Rough figures, taken from calculations and perturbed at random

Crystal & Symmetry & System & Functional & Remark & Result \\
\hline
cubic diamond (carbon) & - & As_C-S_C complex & approximate HSE & As_C–S_C(0) has rearranged away from the named sites; the host may rearrange around As_C–S_C(0) & binding energy Eb for As_C⁰ + S_C⁰ → (As_C-S_C)⁰ (energy cost of separating the pair) 3.12 eV \\
4H-SiC & P63mc & N on C's site next to P on Si's site & approximate HSE & - & binding energy Eb for N_C⁺ + P_Si⁺ + 2 e⁻ → (N_C-P_Si)⁰ (energy cost of separating the pair) 0.99 eV \\
m-zirconium(IV) oxide & - & Mg_Zr-H_i complex & approximate HSE & - & binding energy Eb for neutral pair from neutral constituents (energy cost of separating the pair) 3.51 eV \\
beta-gallium sesquioxide & C2/m & Al_Ga-Be_Ga complex & approximate HSE & - & binding energy Eb for Fermi level at the host's own trapped hole's level (energy cost of separating the pair) 0.31 eV \\
α-quartz SiO2 & P3221 & N on O's site next to interstitial Cu & approximate HSE & - & binding energy Eb for neutral pair from neutral constituents (energy cost of separating the pair) 5.12 eV \\
zinc blende gallium monoarsenide & - & Mg_Ga-Si_Ga complex & approximate HSE & - & binding energy Eb for Mg_Ga⁻ + Si_Ga⁺ → (Mg_Ga-Si_Ga)⁰ (energy cost of separating the pair) 0.75 eV \\
zircon-type hafnium(IV) silicate & - & Si_Hf-Y_Hf complex & approximate HSE & - & binding energy Eb for Si_Hf²⁻ + Y_Hf⁻ → (Si_Hf-Y_Hf)³⁻ (energy cost of separating the pair) -0.49 eV \\
α-Al2O3 & R-3c & Ge on Al's site next to interstitial O & approximate HSE & - & binding energy Eb for Ge_Al⁻ + O_i²⁻ → (Ge_Al-O_i)³⁻ (energy cost of separating the pair) 0.33 eV \\
c-diindium trioxide & - & N_O-Sn_In complex & approximate HSE & N_O–Sn_In(+5) has rearranged away from the named sites; the host may rearrange around N_O–Sn_In(+5); N_O–Sn_In(+5) may not be converged & binding energy Eb for N_O⁴⁺ + Sn_In⁺ → (N_O-Sn_In)⁵⁺ (energy cost of separating the pair) -1.45 eV \\
wurtzite aluminium nitride & - & C_N-Si_Al complex & approximate HSE & - & binding energy Eb for C_N⁻ + Si_Al⁺ → (C_N-Si_Al)⁰ (energy cost of separating the pair) 1.05 eV \\
wurtzite zinc monoxide & P6_3mc & Ag_Zn-Na_Zn complex & approximate HSE & a level of Na_Zn may be missing & binding energy Eb for Fermi level at the conduction band minimum (energy cost of separating the pair) -0.21 eV \\
wurtzite gallium mononitride & P6_3mc & S_N-Sn_Ga complex & approximate HSE & - & binding energy Eb for S_N⁺ + Sn_Ga⁺ + e⁻ → (S_N-Sn_Ga)⁺ (energy cost of separating the pair) -0.72 eV \\
molybdenite (moly disulfide) & P6_3/mmc & Re_Mo-V_Mo complex & approximate HSE & the donor level of Re_Mo is probably too deep & binding energy Eb for Re_Mo⁰ + V_Mo²⁻ → (Re_Mo-V_Mo)²⁻ (energy cost of separating the pair) 1.53 eV \\
ferroelectric orthorhombic hafnium(IV) oxide & - & N_O-Si_Hf complex & approximate HSE & - & binding energy Eb for N_O³⁺ + Si_Hf⁰ → (N_O-Si_Hf)³⁺ (energy cost of separating the pair) 1.84 eV \\
wurtzite beryllium monoxide & P6_3mc & V_Be-H_i complex & approximate HSE & - & binding energy Eb for V_Be²⁻ + H_i⁺ → (V_Be-H_i)⁻ (energy cost of separating the pair) 4.04 eV \\
zinc blende indium monophosphide & - & C_P-Mg_In complex & approximate HSE & - & binding energy Eb for Fermi level in the middle of the gap (energy cost of separating the pair) -0.39 eV \\
cubic BAs & F-43m & As on B's site next to Be on B's site & approximate HSE & - & binding energy Eb for neutral pair from neutral constituents (energy cost of separating the pair) 2.01 eV \\
MgO & Fm-3m & Li on Mg's site next to N on O's site & approximate HSE & - & binding energy Eb for Li_Mg⁻ + N_O⁻ → (Li_Mg-N_O)²⁻ (energy cost of separating the pair) -0.75 eV \\
diamond-cubic germanium & Fd-3m & B_Ge-Bi_Ge complex & approximate HSE & - & binding energy Eb for neutral pair from neutral constituents (energy cost of separating the pair) 1.46 eV \\
ordered Hf0.5Zr0.5O2 & Pc & Al_Zr-F_O complex, ordered alloy & approximate HSE & - & binding energy Eb for neutral pair from neutral constituents (energy cost of separating the pair) 4.75 eV \\
diamond cubic Si & Fd-3m & B on Si's site next to C on Si's site & approximate HSE & - & binding energy Eb for Fermi level at the valence band maximum (energy cost of separating the pair) -0.84 eV \\
tungstenite (tungsten(IV) sulfide) & P6_3/mmc & Nb_W-V_W complex & approximate HSE & - & binding energy Eb for Nb_W⁻ + V_W⁻ → (Nb_W-V_W)²⁻ (energy cost of separating the pair) -0.62 eV \\
cubic gallium(III) antimonide & - & Te_Sb-V_Ga complex & approximate HSE & - & binding energy Eb for Te_Sb⁺ + V_Ga⁻ → (Te_Sb-V_Ga)⁰ (energy cost of separating the pair) 0.88 eV \\
cubic gallium monophosphide & - & Cd_Ga-V_P complex & approximate HSE & v_P(-3) can rearrange into a lower defect; v_P can rearrange into a lower defect; a lower state of v_P(-3) may be missing & binding energy Eb for Fermi level at the conduction band minimum (energy cost of separating the pair) 0.51 eV \\
zinc telluride (ZnTe) & F-43m & V_Te-H_i complex & approximate HSE & the host may rearrange around v_Te–H_i(-1); v_Te–H_i can rearrange into a lower defect; v_Te can rearrange into a lower defect & binding energy Eb for V_Te⁰ + H_i⁻ → (V_Te-H_i)⁻ (energy cost of separating the pair) 1.07 eV \\
rutile tin(IV) oxide & - & Ga_Sn-N_O complex & approximate HSE & - & binding energy Eb for neutral pair from neutral constituents (energy cost of separating the pair) 0.42 eV \\
BN & F-43m & S on N's site next to S on N's site & approximate HSE & - & binding energy Eb for Fermi level at the conduction band minimum (energy cost of separating the pair) 0.74 eV \\
zinc blende aluminium arsenide & F-43m & C_As-Te_As complex & approximate HSE & - & binding energy Eb for Fermi level in the middle of the gap (energy cost of separating the pair) 0.04 eV \\
zinc blende Si0.5Ge0.5 & - & As_Si-P_Ge complex, ordered alloy & approximate HSE & As_Si–P_Ge can rearrange into a lower defect & binding energy Eb for Fermi level in the middle of the gap (energy cost of separating the pair) -0.33 eV \\
InGaZnO4 & P2/m & vacancy of O next to a vacancy of Zn, an ordered alloy & approximate HSE & - & binding energy Eb for V_O²⁺ + V_Zn²⁻ → (V_O-V_Zn)⁰ (energy cost of separating the pair) 2.07 eV \\